Rb6OI4 in R-3c; ML-r2SCAN+SOC; r2SCAN gap with SOC: 2.3 eV
Ti12La14O45 in P1; ML-r2SCAN+SOC; r2SCAN gap with SOC: 3.0 eV
In3Te4Br in Cc; ML-r2SCAN+SOC; r2SCAN gap with SOC: 1.2 eV
Ca4TeSe3 in Amm2; ML-r2SCAN+SOC; r2SCAN gap with SOC: 1.9 eV